Machine-learning estimates, not calculations

Q: What does ML-predicted HSE06 give for substitutional Sn on the Ga sublattice beside Na replacing a Zn atom in InGaZnO4 (P2/m) (an ordered alloy) (remark: shallow levels aren't counted)?
A: The transition level below conduction band (+1/0) is 2.88 eV.

Task: estimate the estimated HSE06 result for the first-neighbour pair formed by an interstitial K atom and Te on the O sublattice in ferroelectric orthorhombic HfO2 (remark: shallow levels aren't counted).
Answer: ε(-1/-3) measured down from the conduction band edge 0.3 eV